{"compound": "Fm-3m Co(110) on P4mm PbTiO3(100)", "method": "ML-r²SCAN+rVV10", "remark": "this method failed a lab check", "ideal work of separation [J m⁻²]": 1.88}
{"compound": "orthorhombic Ir2Si(001)/hexagonal WC(10-11) stack", "method": "ML-r²SCAN+rVV10", "remark": "this method failed a lab check", "ideal work of separation [J m⁻²]": 4.76}